Predictions of a model fitted to DFT for materials that may not exist:

Calculations on a PdBi2/3C-SiC(100) stack with ML-r2SCAN with HSE06 band edges (remark: this method failed a lab check) yield an electron injection barrier of 0.7 eV.

With ML-r2SCAN, we obtain for a Pd5B2/Ge(111) stack an interfacial energy per unit area (γ_int) of 0.1 J/m^2.

With ML-r2SCAN with HSE06 band edges, we obtain for a Mo/4H-SiC(0001) stack (remark: this method failed a lab check) an electron injection barrier of 1.1 eV.

With ML-r2SCAN with HSE06 band edges, we obtain for a vanadium-for-Ga substitution in Ga2CaS4 (Fddd) (remark: further charges may be stable) a (+1/0) donor level above the valence band of 1.2 eV.

With ML-r2SCAN, we obtain for Ga8IrLa2 (P4/mmm) an estimated energy gap of 0.0 eV.

Calculations on Al2CuRh (P4/mmm) with ML-r2SCAN yield a shear modulus of 77 GPa.

Calculations on BiAl0.5Sc0.5O3/BaTiO3, pseudomorphic on CaZrO3(001) with an ML model of a dielectric-dependent hybrid+SOC (remark: this method failed a lab check) yield a ΔE_c (BaTiO3 relative to BiAl0.5Sc0.5O3) of -0.6 eV.

With ML-r2SCAN, we obtain for a Hf5Si3/InP(100) stack an interfacial energy per unit area (γ_int) of 0.0 J/m^2.